None of the values below was calculated or measured; each is a machine-learned estimate of what the named method would yield. Some random noise has been added.

The ML-estimated r2SCAN+rVV10 prediction for the relaxed work of separation (cost per unit area of detaching the film, with the impurity on the more favourable face) of the Rh(001)/HfO2(100) (polar orthorhombic hafnia structure) junction incorporating an amount of N equivalent to 2/3 ML (remark: this method failed a lab check: a work of adhesion's change between two substrates) is about 0.71 J/m2.
For a system consisting of a layer of Ru(0001) on a substrate of B-ended ZrB2(0001) (aluminium diboride structure) with 7.7 atoms/nm² of Ti sandwiched between them (remark: this method has passed no lab check, and failed one on pairs that react), the ML-estimated r2SCAN+rVV10 relaxed adhesion energy (work per area to split the interface, minimized over which surface keeps the impurity) is 5.0 J/m2.
Here the relaxed work of separation for the Rh(111)/LiNbO3(11-20) (lithium niobate structure) boundary decorated with B at a coverage of 1/3 ML (remark: this method failed a lab check: a work of adhesion's change between two substrates) is given by ML-estimated r2SCAN+rVV10 as about 1.8 J/m².
The ML-estimated r2SCAN+rVV10 number for the relaxed separation energy per unit area of the Sb(0001)-on-W2C(111) (ζ-Fe2N structure) interface carrying an amount of Zr equivalent to 0.80 ML (remark: this method has passed no lab check, and failed one on pairs that react) is 2.8 J/m².
Note on the Mg(0001)-on-Mo2C(111) (ζ-Fe2N structure) interface carrying 2.0 atoms of H per square nanometre (remark: this method has passed no lab check, and failed one on pairs that react): relaxed work of separation (cost per unit area of detaching the film, with the impurity on the more favourable face) with ML-estimated r2SCAN+rVV10 is about 2.80 J/m2.
Next is Ag(001)/molybdenum disilicide-type WSi2(001) with 8.7e14 B atoms per square centimetre between film and substrate (remark: this method has passed no lab check, and failed one on pairs that react), where ML-estimated r2SCAN+rVV10 puts the interfacial work of separation (both surfaces relaxed, impurity retained by the one that binds it more strongly) at about 1.9 J/m2.
The predicted relaxed separation work for Pt(111) on wolframite-type InTaO4(-111) with O impurities at 4.9e14 cm⁻² where the two meet (remark: this method failed a lab check: a work of adhesion's change between two substrates), using ML-estimated r2SCAN+rVV10, is about 0.84 J/m².
The entry for an overlayer of Co(0001) on N-ended δ-MoN-type MoN(11-20) with a sheet density of 4.5e14 Mg atoms per cm² at the buried interface (remark: this method has passed no lab check, and failed one on pairs that react) records the ML-estimated r2SCAN+rVV10 interfacial work of separation (both surfaces relaxed, impurity retained by the one that binds it more strongly) as about 1.6 J/m2.
With the ML-estimated r2SCAN functional, the interfacial work of separation for CuPd(110) on SiO2(111) (α-cristobalite structure) with N at a dose of 5.7e14 cm^-2 trapped beneath the film (remark: not checked against measurements) works out to 0.1 J/m2.
Method: ML-estimated r2SCAN+rVV10; property: impurity-modified work of separation; structure: the Cu(001)/VSi-ended A15-type V3Si(001) interface with an amount of F equivalent to 0.38 ML (remark: this method has passed no lab check, and failed one on pairs that react); value: 1.18 J/m2.
The ML-estimated r2SCAN result for the relaxed interfacial work of separation of Pb(001)/C40-type TaSi2(11-21) with 5.2 H atoms per square nanometre between film and substrate (remark: not checked against measurements) is 0.8 J/m2.
ML-estimated r2SCAN+rVV10 predicts the relaxed separation energy per unit area for SiO2(101) (α-cristobalite structure) covered first with Cl at 1/4 monolayer coverage and then with W(110) (remark: this method failed a lab check: a work of adhesion's change between two substrates) to be about 0.4 J/m².
Within ML-estimated r2SCAN+rVV10, the relaxed interfacial work of separation for an interface holding Cl at 3.9 atoms per nm² between La(111) and CrB-type VB(101) (remark: this method has passed no lab check, and failed one on pairs that react) comes to 2.31 J/m2.
In ML-estimated r2SCAN+rVV10, the relaxed separation energy per unit area associated with a layer of Ni(111) on a substrate of Si3N4(0001) (β-silicon nitride structure) with 1.2e15 atoms/cm² of P sandwiched between them (remark: this method failed its lab check) is 1.6 J/m2.
The ML-estimated r2SCAN+rVV10 prediction for the relaxed adhesion energy (work per area to split the interface, minimized over which surface keeps the impurity) of the Cu3Au(111)/Al-ended Ti2AlN(0001) (211 MAX structure) interface after the addition of 8.1e14 N atoms per square centimetre (remark: this method has passed no lab check, and failed one on pairs that react) is 1.8 J/m².
Note on the Au(111)/CrB-type VB(101) boundary decorated with an amount of S equivalent to 0.89 ML (remark: this method has passed no lab check, and failed one on pairs that react): work of separation (relaxed separated slabs minus the joined interface, per unit area, with the impurity on its preferred side) with ML-estimated r2SCAN+rVV10 is 0.5 J/m².
